Machine-learning estimates, not calculations

Compound  Functional  Remark  Work of separation W_sep [J/m²]
orthorhombic Ir2Si(100)/tetragonal Cr5B3(112) stack  ML-estimated r2SCAN+rVV10  -  5.07
Pnnm Zr2Se(010) on P63/mmc Co(10-10)  ML-estimated r2SCAN+rVV10  -  3.63
cubic FeRh(110)/face-centered cubic Pb(111) stack  ML-estimated r2SCAN+rVV10  -  2.18
Pb(001) on CaO(110) (rock salt structure)  ML-estimated r2SCAN+rVV10  this method failed a lab check: a work of adhesion's change between two substrates  0.9
tetragonal Nb5Se4(100)/cubic RuGe(100) stack  ML-estimated r2SCAN+rVV10  this method failed a lab check: work of separation  1.21
tetragonal BaSrTi2O6(110) [perovskite (100)]/tetragonal BaMoO4(001) stack  ML-estimated r2SCAN+rVV10  -  1.15
Im-3m Li(100) on Fm-3m Mg2Sn(110)  ML-estimated r2SCAN+rVV10  this method failed a lab check: work of separation  1.15
cubic Pd3Sn(100)/orthorhombic Rb2Se3(010) stack  ML-estimated r2SCAN+rVV10  this method failed a lab check: work of separation  1.39
orthorhombic Sr2Sn(101)/orthorhombic GeS(100) stack  ML-estimated r2SCAN+rVV10  -  1.04
trigonal HfSe2(0001)/rhombohedral MgPSe3(0001) stack  ML-estimated r2SCAN+rVV10  -  0.28
I-42m V3S(100) on Im-3m Mo(100)  ML-estimated r2SCAN+rVV10  -  4.85
hexagonal ScB2(10-11)/cubic CdF2(110) stack  ML-estimated r2SCAN+rVV10  this method failed a lab check: work of separation  2.08
Pm-3m FeCo(110) on P-4m2 AlGaAs2(100) [zincblende (110)]  ML-estimated r2SCAN+rVV10  this method failed a lab check: work of separation  2.46
cubic SrTl(111)/fcc Cu(100) stack  ML-estimated r2SCAN+rVV10  -  1.93
cubic TiIr3(111)/face-centered cubic Pd(100) stack  ML-estimated r2SCAN+rVV10  -  4.45
La(001) on BaSO4(100) (baryte structure)  ML-estimated r2SCAN+rVV10  this method failed a lab check: a work of adhesion's change between two substrates  0.92
hexagonal WC(10-11)/full-Heusler Co2FeAl(110) stack  ML-estimated r2SCAN+rVV10  -  4.15
face-centered cubic Rh(111)/hexagonal Nb2AlC(0001) stack  ML-estimated r2SCAN+rVV10  -  6.1
tetragonal Zr9S2(101)/rhombohedral RbTmS2(10-14) stack  ML-estimated r2SCAN+rVV10  this method failed a lab check: work of separation  1.64
Hf(0001) on Ta-terminated Ta2N(0001) (ε-Fe2N structure)  ML-estimated r2SCAN+rVV10  this method has passed no lab check, and failed one on pairs that react  4.97
P63/mmc Er(0001) on P42/mnm TaO2(110)  ML-estimated r2SCAN+rVV10  -  3.28
P42/mnm NiF2(110) on Ibam Ba2ZnBi2(110)  ML-estimated r2SCAN+rVV10  -  0.78
tetragonal Ti2N(110)/TiSi2(010) [Cmcm] stack  ML-estimated r2SCAN+rVV10  -  4.09
cubic CuBr(110)/β-Li3Sb(110) stack  ML-estimated r2SCAN+rVV10  -  0.76
trigonal InSiTe3(0001)/cubic BAs(111)B stack  ML-estimated r2SCAN+rVV10  -  0.41
Pnma ZrPtGe(001) on P63/mmc WSe2(0001)  ML-estimated r2SCAN+rVV10  this method failed a lab check: work of separation  0.64
rhombohedral PdCoO2(01-15)/tetragonal PbTiO3(100) stack  ML-estimated r2SCAN+rVV10  this method failed a lab check: work of separation  1.62
Cu3Au-type NbIr3(110)/tetragonal AlInP2(100) [zincblende (110)] stack  ML-estimated r2SCAN+rVV10  this method failed a lab check: work of separation  4
tetragonal AlGaAs2(100) [zincblende (110)]/orthorhombic Sb2Se3(100) stack  ML-estimated r2SCAN+rVV10  -  0.46
tetragonal Ta2Se(001)/delafossite PtCoO2(01-12) stack  ML-estimated r2SCAN+rVV10  -  0.68
Pm-3m MgAu(100) on Pnma TiSi(210)  ML-estimated r2SCAN+rVV10  -  2.11
orthorhombic BiTi8O7(010)/antifluorite Ir2P(100) stack  ML-estimated r2SCAN+rVV10  -  3.83